Machine-learning estimates, not calculations

Crystal	Theory	Remark	Result
cubic LaRh2 (111)/orthorhombic PdF4 (010) interface	surrogate r²SCAN+rVV10	this method failed a lab check: work of separation	work of interfacial separation 7.02 J/m^2
hexagonal Ti2AlC (0001)/trigonal SrMg2Bi2 (0001) interface	surrogate r²SCAN+rVV10	this method failed a lab check: work of separation	work of interfacial separation 2.2 J/m^2
cubic NbN (100)/cubic V3Sn (100) interface	surrogate r²SCAN+rVV10	-	work of interfacial separation 3.21 J/m^2
hexagonal WB2 (0001)/cubic NdZn (110) interface	surrogate r²SCAN+rVV10	-	work of interfacial separation 3.39 J/m^2
tetragonal Pa (110)/rhombohedral PtCoO2 (01-12) interface	surrogate r²SCAN+rVV10	-	work of interfacial separation 4.39 J/m^2
cubic NdPt2 (100)/tetragonal SrO2 (001) interface	surrogate r²SCAN+rVV10	this method failed a lab check: work of separation	work of interfacial separation 1.94 J/m^2
cubic Au (111)/cubic Ra (110) interface	surrogate r²SCAN+rVV10	-	work of interfacial separation 2.06 J/m^2
R-3m B13C2(01-12) on Fm-3m Au(110)	surrogate r²SCAN+rVV10	-	work of interfacial separation 2.6 J/m^2
film of K (110) on HfN (110)	surrogate r²SCAN+rVV10	this method has passed no lab check, and failed one on pairs that react	work of separation (WoS) 1.26 J/m^2
cubic LuS (100)/cubic ScNiSb (100) interface	surrogate r²SCAN+rVV10	this method failed a lab check: work of separation	work of interfacial separation 1.46 J/m^2
cubic ThN (100)/tetragonal Na2HgO2 (001) interface	surrogate r²SCAN+rVV10	this method failed a lab check: work of separation	work of interfacial separation 2.83 J/m^2
orthorhombic Pt2Ge3 (100)/tetragonal SnO2 (110) interface	surrogate r²SCAN+rVV10	this method failed a lab check: work of separation	work of interfacial separation 1.83 J/m^2
film of Ag (001) on Y2Si2O7 (111)	surrogate r²SCAN+rVV10	this method failed a lab check: a work of adhesion's change between two substrates	work of separation (WoS) 0.67 J/m^2
film of Ce (111) on W2B (101)	surrogate r²SCAN+rVV10	this method has passed no lab check, and failed one on pairs that react	work of separation (WoS) 4 J/m^2
cubic Rh2P (110)/cubic ZrRh3 (111) interface	surrogate r²SCAN+rVV10	-	work of interfacial separation 3.78 J/m^2
hexagonal TaGe2 (10-11)/orthorhombic YGe (001) interface	surrogate r²SCAN+rVV10	-	work of interfacial separation 2.05 J/m^2
cubic GdSb (100)/monoclinic HfTe3 (001) interface	surrogate r²SCAN+rVV10	-	work of interfacial separation 0.97 J/m^2
R-3c Al2O3(0001) on P-3m1 Pr2O2S(0001)	surrogate r²SCAN+rVV10	-	work of interfacial separation 1.81 J/m^2
rhombohedral PdCoO2 (01-15)/rhombohedral MgB9N (0001) interface	surrogate r²SCAN+rVV10	this method failed a lab check: work of separation	work of interfacial separation 2.94 J/m^2
P4/mmm FePd(001) on P4/nmm NaMgAs(101)	surrogate r²SCAN+rVV10	this method failed a lab check: work of separation	work of interfacial separation 1.61 J/m^2
cubic Pt (110)/TaN (10-10) (P-6m2) interface	surrogate r²SCAN+rVV10	-	work of interfacial separation 3.01 J/m^2
cubic Nb (110)/trigonal Li2CeP2 (0001) interface	surrogate r²SCAN+rVV10	this method failed a lab check: work of separation	work of interfacial separation 2.02 J/m^2
rhombohedral Sr3V2O8 (0001)/tetragonal Sr3Ti2O7 (001) interface	surrogate r²SCAN+rVV10	-	work of interfacial separation 0.79 J/m^2
tetragonal WSi2 (001)/rhombohedral NaTlO2 (10-14) interface	surrogate r²SCAN+rVV10	this method failed a lab check: work of separation	work of interfacial separation 3.58 J/m^2